# Neural-network predictions for known or invented materials

With ML-r2SCAN, we obtain for LaInN2 (space group #33) an electronic dielectric constant of 6.84.
With ML-r2SCAN, we obtain for La2YbS4 (space group #122) an electronic dielectric constant of 8.4.
With ML-HSE06, we obtain for CuCrS2 (space group #160) an electronic dielectric constant of 9.3.
With ML-HSE06, we obtain for CdCl2 (space group Fm-3m) an electronic dielectric constant of 3.36.
With ML-HSE06, we obtain for Sr3TaO5 (space group #164) an electronic dielectric constant of 4.27.
With ML-HSE06, we obtain for TlPd3O4 (space group #225) an electronic dielectric constant of 8.1.
With ML-r2SCAN, we obtain for ZnCdS2 (space group P3m1) an electronic dielectric constant of 5.46.
Calculations on TeSO4 (space group #46) with ML-HSE06 yield an electronic dielectric constant of 3.77.